{"formula": "bilayer BiOI", "xc": "ML-r2SCAN+rVV10", "remark": "this method failed a lab check", "work of separation W_sep [J m-2]": 0.270}
{"formula": "interface of β-In0.25Ga1.75O3 with β-Al0.75Ga1.25O3, (010) orientation, at the in-plane lattice constant of β-Al0.5Ga1.5O3", "xc": "an ML model of a dielectric-dependent hybrid + SOC", "remark": "this method failed a lab check", "CBO (β-Al0.75Ga1.25O3 relative to β-In0.25Ga1.75O3) [eV]": 1.07}
{"formula": "Er6Lu9Zn4Ni35B6", "sg": "P63/mmc", "xc": "ML-r2SCAN meta-GGA", "shear elastic modulus [GPa]": 72}
{"formula": "monolayer GeSe on Ag(100)", "xc": "ML-r2SCAN+rVV10 with HSE06 band edges", "remark": "this method failed a lab check", "electron Schottky barrier [eV]": 0.73}
{"formula": "tetragonal In1 Ni1 Pt6", "sg": "P4/mmm, no. 123", "xc": "ML-r2SCAN meta-GGA", "formation energy [eV per atom]": -0.23}
{"formula": "triclinic As6 Ca1 O24 Ti4", "sg": "P-1, no. 2", "case": "neutral V_O, O-rich regime", "xc": "ML-r2SCAN meta-GGA", "energy of formation [eV]": 1.94}
{"formula": "largely disordered BeCo on a ZrO2 substrate, with 4.5 interfacial O atoms per nm²", "xc": "ML-r2SCAN meta-GGA", "remark": "a learned potential made the glass", "unrelaxed W_ad [J m-2]": 3.86}
{"formula": "Fe7CoPd8", "sg": "Immm", "case": "(105) surface", "xc": "ML-r2SCAN meta-GGA", "WF [eV]": 4.69}
{"formula": "cubic HfO2(111) deposited on Ba2ZnSb2(010)", "xc": "ML-r2SCAN+rVV10", "remark": "this method failed a lab check", "W_sep [J m-2]": 0.61}
{"formula": "Y3Ti9Mo4N16", "sg": "Pmmm", "xc": "ML-r2SCAN meta-GGA", "free-carrier plasma frequency [eV]": 3.26}
{"formula": "cubic O8 S3 Ti1", "sg": "Ia-3, no. 206", "xc": "ML-r2SCAN+rVV10", "estimated VBM–CBM gap [eV]": 2.25}
{"formula": "Au27Li13", "sg": "P1", "xc": "ML-r2SCAN meta-GGA", "bulk modulus K [GPa]": 92}
{"formula": "tetragonal ordered RaW0.5Mo0.5O4", "sg": "I-4, no. 82", "case": "T = 300 K", "xc": "ML-r2SCAN meta-GGA", "lattice thermal conductivity κ_l in the absence of isotopic disorder [W m⁻¹ K⁻¹]": 1.95}
{"formula": "cubic Ba1 Ga3 Ir3 Mg8", "sg": "Fm-3m, no. 225", "xc": "ML-r2SCAN meta-GGA", "bulk resistivity at room temperature [μΩ cm]": 57}
{"formula": "R3m GeTe(11-20) on Ia-3 Sc2O3(110)", "xc": "ML-r2SCAN+rVV10", "remark": "this method failed a lab check", "W_sep [J m-2]": 0.68}
{"formula": "Mg3Ir on amorphous HfO2 with 7 O/nm² between them", "xc": "ML-r2SCAN meta-GGA", "remark": "a learned potential made the glass", "unrelaxed W_ad [J m-2]": 3.43}
{"formula": "ScInO3", "sg": "Pnma", "xc": "ML-GW (G0W0 from r2SCAN)", "estimated VBM–CBM gap [eV]": 4.89}
{"formula": "cubic Mn", "sg": "Im-3m, no. 229", "case": "dilute Sr solute", "xc": "ML-r2SCAN meta-GGA", "solution energy relative to the elemental solute [eV]": 3.47}
{"formula": "interface of Si0.6875Ge0.3125 with AlSb, (001) orientation, at the in-plane lattice constant of GaP0.5Sb0.5", "xc": "ML-HSE06 + SOC", "remark": "this method failed a lab check", "CBO (AlSb relative to Si0.6875Ge0.3125) [eV]": 0.52}
{"formula": "monoclinic La6 Mg1 Zn2", "sg": "Pm, no. 6", "xc": "ML-r2SCAN meta-GGA", "shear elastic modulus [GPa]": 14.6}
{"formula": "hexagonal C1 Hf2 Te1", "sg": "P63/mmc, no. 194", "xc": "ML-r2SCAN meta-GGA", "bulk modulus K [GPa]": 153}
{"formula": "V6NiBe", "sg": "Pm-3", "xc": "ML-r2SCAN meta-GGA", "bulk modulus K [GPa]": 192}
{"formula": "monolayer SnSe on PtTe2", "xc": "ML-r2SCAN+rVV10", "work per unit area to rigidly separate the interface [J m-2]": 0.39}
{"formula": "Cr", "sg": "Im-3m", "xc": "ML-r2SCAN meta-GGA", "mean linear CTE at 300 K [×10⁻⁶ K⁻¹]": 11.1}